Ba2SnSeO3 (space group P-42m) was studied in ML-r²SCAN and PBEsol+U, where its piezoelectric coefficient d_33 maximized over crystal orientation equals 3.1 pC/N. Within ML-r²SCAN+rVV10 and r²SCAN, Cu2Mn4Se12W3 (space group I-42m, #121) is found to have a piezoelectric coefficient d_33 maximized over crystal orientation of 1.5 pC/N. Br6OSr4 (space group P63mc, #186) was studied in ML-r²SCAN+rVV10 and r²SCAN, where its piezoelectric coefficient d_33 maximized over crystal orientation equals 3.9 pC/N. Within ML-DFT (r2SCAN), Li3AlSiO5 (space group Pna21) is found to have a piezoelectric coefficient d_33 maximized over crystal orientation of 7.6 pC/N. Within ML-r²SCAN+U, InKMo3O8 (space group P3m1, #156) is found to have a piezoelectric coefficient d_33 maximized over crystal orientation of 3.9 pC/N. Within ML-DFT (r2SCAN), As2CaHfO8 (space group I-4m2, #119) is found to have a piezoelectric coefficient d_33 maximized over crystal orientation of 2.3 pC/N. Within ML-r²SCAN+rVV10 and r²SCAN, Ca3GeS4Se4Sn (space group Cm, #8) is found to have a piezoelectric coefficient d_33 maximized over crystal orientation of 23.2 pC/N. Within ML-DFT (r2SCAN), CsIO6Pt (space group P312, #149) is found to have a piezoelectric coefficient d_33 maximized over crystal orientation of 1.9 pC/N. Within ML-r²SCAN+U+rVV10 and HSE06, FeMn3Se4 (space group P-43m, #215) is found to have a piezoelectric coefficient d_33 maximized over crystal orientation of 4.8 pC/N. Within ML-r²SCAN+U and HSE06, In2O6PdSn (space group R3, #146) is found to have a piezoelectric coefficient d_33 maximized over crystal orientation of 5.1 pC/N. Within ML-DFT (r2SCAN), Sr2SeS (space group Cm) is found to have a piezoelectric coefficient d_33 maximized over crystal orientation of 1.7 pC/N. Within ML-r²SCAN+rVV10 and r²SCAN, AlCaInSe2Te2 (space group P1, #1) is found to have a piezoelectric coefficient d_33 maximized over crystal orientation of 23.5 pC/N.